# A fitted model's guesses for known or invented materials (not calculations)

formula & space group & theory & ρ × λ (best axis) [×10⁻¹⁶ Ω m²] \\
\hline
Ca2Mg5Al5 & Pmmm & ML-r²SCAN & 13.3 \\
NbPd12Al3 & Imm2, no. 44 & ML-r²SCAN & 17.5 \\
Sr3PrSe4 & Cmmm, no. 65 & ML-r2SCAN+rVV10 & 29.5 \\
Ca2PdGa7 & P-4m2 & ML-r²SCAN & 13.5 \\
Y4Zr2Zn2FeCu6 & P4/mbm & ML-r²SCAN & 15.5 \\
ScLaPdZn & Amm2 & ML-r²SCAN & 14.6 \\
Ca3In2Ge4 & C2/m, no. 12 & ML-r²SCAN & 74 \\
La5MgAl2Pt22 & C2/m, no. 12 & ML-r²SCAN & 17.6 \\
Ag6(CsSe4)(SSe4) & P-1 & ML-r²SCAN & 29.4 \\
Sc6In3TeS2 & P-31m, no. 162 & ML-r2SCAN+rVV10 & 17.3 \\
Mg5Rh2Au & I4/mcm, no. 140 & ML-r²SCAN & 15.5 \\
CaMnCoSn2 & I-4m2 & ML-r²SCAN & 31.6 \\
Y3HfAl8 & C2/m, no. 12 & ML-r²SCAN & 19.3 \\
Mn7Si & I4/mmm, no. 139 & ML-r²SCAN & 12.3 \\
AuAg2 & P4/nmm, no. 129 & ML-r²SCAN & 9.3 \\
CaNi4SnGa2 & R-3m & ML-r²SCAN & 8.7 \\
Ga5Ni2Pt & I4/mcm, no. 140 & ML-r²SCAN & 12.2 \\
NaMn3At8 & R-3m & ML-r2SCAN+U+rVV10 & 55.3 \\
Ti8NaC4 & I4/m, no. 87 & ML-r²SCAN & 15.7 \\
Ti5Mo & P4/mmm, no. 123 & ML-r²SCAN & 8.4 \\
Ac2Al9 & Cmcm, no. 63 & ML-r²SCAN & 17.2 \\
LaCaGe3 & Cmcm & ML-r²SCAN & 15.7 \\
ScTiSi2 & Amm2, no. 38 & ML-r²SCAN & 12.0 \\
Ba4Rh2Ag & Cm, no. 8 & ML-r²SCAN & 35.5 \\